Surrogate-model predictions

According to estimated HSE, N on O's site next to interstitial vanadium (V, which isn't a vacancy) in α-quartz SiO2 (P3221) (remark: shallow levels aren't counted) has a (+1/0) thermodynamic transition level above the valence band edge of 4.68 eV.
According to ML-estimated HSE06, the As_Hf-C_i complex in monoclinic HfO2 has a binding energy for As_Hf(-1) + C_i(0) → As_Hf–C_i(-1) of 1.99 eV.
At the estimated HSE06 level, lithium on the aluminum site paired with manganese in place of one aluminum atom in wurtzite AlN shows a binding energy (positive if they attract) (between neutral defects) of 1.6 eV.
According to ML-predicted HSE06, the Al_Ga-Si_As pair in zinc-blende GaAs has a binding energy of the complex formed via Al_Ga(0) + Si_As(-1) → Al_Ga–Si_As(-1) of -0.1 eV.
According to estimated HSE06, a Te_O substitution beside niobium on the aluminum site in θ-Al2O3 (C2/m) (remark: shallow levels aren't counted) has a position of the +1/0 level above the VBM of 4.24 eV.
At the ML-HSE06 level, P occupying one Si site immediately neighbouring one C atom in place of a host O atom in hafnon, HfSiO4 shows a pair binding energy (C_O(-2) + P_Si(+1) → C_O–P_Si(-1)) of 2.07 eV.
According to ML-estimated HSE06, Te occupying one P site with Ca occupying one Ga site as its nearest neighbour in zinc-blende GaP has a binding energy (Fermi level at mid-gap) of 0.42 eV.
According to surrogate HSE06, the Ba_In-N_i complex in bixbyite In2O3 (Ia-3) (remark: shallow levels aren't counted) has a thermodynamic 0/-1 level above the valence band of 2.48 eV.
At the ML-estimated r2SCAN level, interstitial Au atoms carrying total charge +2 in TiO2 (anatase) shows a hopping barrier for long-range diffusion of 1.37 eV.
According to ML-HSE06, a single La atom replacing Ga paired with an empty Ga lattice site at nearest-neighbour distance in wurtzite GaN has a binding energy (positive if they attract) (La_Ga(0) + v_Ga(+1) → La_Ga–v_Ga(+1)) of 1.52 eV.
According to estimated r2SCAN, vacancy-mediated tin diffusion in NiSi2 (Fm-3m) (fluorite-type, on Si's site, paired with a vacancy of Si) has an activation energy for migration of 1.81 eV.
According to ML-predicted HSE06, substitutional niobium on the tungsten sublattice next to zirconium substituting for tungsten in bulk 2H-WSe2 (remark: shallow levels aren't counted) has a thermodynamic -2/-3 level above the valence band of 1.02 eV.
According to surrogate HSE06, substitutional S on the Si site adjacent to Sc occupying one Si site in silicon has a neutral binding energy of 2.24 eV.
At the estimated HSE06 level, O in interstitial configuration carrying total charge 0 in AlAs (zinc-blende) shows a migration enthalpy of 2.28 eV.
At the ML-predicted HSE06 level, a single Y atom replacing Zr as a nearest neighbour of a single Ga atom replacing O in monoclinic ZrO2 shows a fixed-charge binding energy (q = 0) of 0.54 eV.
At the estimated HSE06 level, Mg on Zn's site next to Se on O's site in B4 ZnO (remark: shallow levels aren't counted) shows a transition level below conduction band (+2/+1) of 2.36 eV.